Estimated by a model fitted to DFT

Task: estimate the ML-predicted HSE06 result for the Cl-on-As substitution in the first coordination shell of C occupying one As site in zinc-blende GaAs (remark: shallow levels aren't counted).
Answer: 0/-1 level below the conduction band minimum 0.14 eV

Task: estimate the ML-estimated HSE06 result for the nearest-neighbour configuration of the O-on-N substitution and substitutional In on the B site in h-BN (P63/mmc) (remark: shallow levels aren't counted).
Answer: charge transition level (+1/0) below the conduction band minimum 2.27 eV

Q: What does estimated HSE06 give for Lu on Hf's site next to Si on Zr's site in Hf0.5Zr0.5O2 in hafnia's polar orthorhombic form, with Hf and Zr in alternate (001) planes (remark: shallow levels aren't counted)?
A: The +1/0 thermodynamic level below the CBM is 4.89 eV.

Q: What does ML-estimated HSE06 give for a single Ga atom replacing O as a nearest neighbour of Al occupying one In site in c-In2O3 (remark: shallow levels aren't counted)?
A: The transition level below conduction band (+5/+3) is 1.23 eV.

Q: What does surrogate HSE06 give for the Ga_Al-Zr_Al complex in θ-Al2O3 (remark: shallow levels aren't counted)?
A: The CBM-referenced depth of ε(+1/0) is 1.23 eV.

Task: estimate the surrogate HSE06 result for the Ag_Ga-F_i pair in wurtzite GaN (remark: shallow levels aren't counted).
Answer: -1/-2 thermodynamic level below the CBM 1.56 eV

Task: estimate the estimated HSE06 result for an aluminum atom occupying a silicon site next to an extra, interstitial beryllium atom in Si2N2O (Cmc21) (remark: shallow levels aren't counted).
Answer: CBM-referenced depth of ε(+1/-1) 1.83 eV

Task: estimate the surrogate HSE06 result for Y on Hf's site next to a vacancy of Hf in ferroelectric orthorhombic HfO2 (remark: shallow levels aren't counted).
Answer: CBM-referenced depth of ε(-3/-5) 3.9 eV

Q: What does surrogate HSE06 give for Lu on Ge's site next to Mo on Ge's site in rutile GeO2 (P42/mnm) (remark: shallow levels aren't counted)?
A: The depth of the +1/0 level below the CBM is 1.01 eV.

Q: What does ML-predicted HSE06 give for a vacant S site in the first coordination shell of Ni at an interstitial site in 2H-WS2 (P63/mmc) (remark: shallow levels aren't counted)?
A: The transition level below conduction band (+1/0) is 1.26 eV.

Task: estimate the ML-HSE06 result for a nearest-neighbor pair of a potassium interstitial and carbon substituting for nitrogen in β-Si3N4 (remark: shallow levels aren't counted).
Answer: transition level below conduction band (0/-2) 0.39 eV

Task: estimate the estimated HSE06 result for Cu replacing a Zn atom paired with Zr on the Zn site in wurtzite ZnO (remark: shallow levels aren't counted).
Answer: +2/+1 level below the conduction band minimum 0.68 eV

Q: What does ML-predicted HSE06 give for an extra O atom between lattice sites next to the Li-on-Ti substitution in tetragonal SrTiO3 (remark: shallow levels aren't counted)?
A: The E_C − ε(0/-1) is 2.45 eV.

Q: What does ML-estimated HSE06 give for the Co_i-Li_i complex in diamond-cubic Ge (Fd-3m) (remark: shallow levels aren't counted)?
A: The +2/0 level below the conduction band minimum is 0.1 eV.

Q: What does ML-predicted HSE06 give for an As_O substitution paired with a B atom occupying a Mg site in MgO (Fm-3m) (remark: shallow levels aren't counted)?
A: The energy of the +1/0 transition below the conduction band bottom is 4.19 eV.

Q: What does ML-estimated HSE06 give for a pair made of cobalt at an interstitial site and vanadium at an interstitial site in 4H-carborundum (P6₃mc, No. 186) (remark: shallow levels aren't counted)?
A: The charge-state transition level (1−/0) under the CBM is 0.02 eV.

Task: estimate the surrogate HSE06 result for a nearest-neighbor pair of an O interstitial and Mn replacing an In atom in InGaZnO4 (P2/m) (an ordered alloy) (remark: shallow levels aren't counted).
Answer: E_C − ε(+1/0) 2.06 eV

Q: What does ML-HSE06 give for the 1NN complex of one Y atom in place of a host Ga atom with Be occupying one Ga site in beta-Ga2O3 (remark: shallow levels aren't counted)?
A: The ε(0/-1) measured down from the conduction band edge is 2.94 eV.

Task: estimate the ML-predicted HSE06 result for a complex of a single P atom replacing O and interstitial Li at nearest-neighbour separation in monoclinic ZrO2 (remark: shallow levels aren't counted).
Answer: transition level below conduction band (+4/0) 2.87 eV

Q: What does estimated HSE06 give for the first-neighbour pair formed by Sc substituting for Mo and Cl at an interstitial site in bulk 2H-MoS2 (remark: shallow levels aren't counted)?
A: The transition level below conduction band (0/-1) is 1.23 eV.

Task: estimate the ML-HSE06 result for the Ga-on-Si substitution paired with the Sc_Si substitutional defect at nearest-neighbour distance in hafnon, HfSiO4 (remark: shallow levels aren't counted).
Answer: charge transition level (+2/+1) below the conduction band minimum 7.1 eV

Q: What does estimated HSE06 give for interstitial Be next to interstitial H in α-quartz SiO2 (remark: shallow levels aren't counted)?
A: The +3/+1 transition level relative to the CBM (downward) is 5.62 eV.

Task: estimate the ML-predicted HSE06 result for the Cl_i-In_i complex in ZB InP (remark: shallow levels aren't counted).
Answer: +2/0 level below the conduction band minimum 0.52 eV

Q: What does surrogate HSE06 give for a Sb_Si substitution beside Bi replacing a Ge atom in zinc-blende SiGe (F-43m) (an ordered alloy) (remark: shallow levels aren't counted)?
A: The E_C − ε(+2/+1) is 0.31 eV.

Task: estimate the ML-estimated HSE06 result for the first-neighbour pair formed by the Cu-on-Sn substitution and one Li atom in an interstitial position in rutile SnO2 (P42/mnm) (remark: shallow levels aren't counted).
Answer: transition level below conduction band (-1/-2) 1.22 eV

Task: estimate the surrogate HSE06 result for Ge on the W site next to Nb replacing a W atom in bulk 2H-WSe2 (remark: shallow levels aren't counted).
Answer: 0/-1 transition level relative to the CBM (downward) 1.4 eV

Task: estimate the ML-predicted HSE06 result for W on Al's site next to Zr on La's site in rhombohedral perovskite LaAlO3 (remark: shallow levels aren't counted).
Answer: E_C − ε(0/-1) 0.41 eV

Task: estimate the ML-predicted HSE06 result for the first-neighbour pair formed by a single N interstitial and one Ge atom in place of a host Sc atom in bixbyite Sc2O3 (remark: shallow levels aren't counted).
Answer: transition level below conduction band (+4/+3) 5.07 eV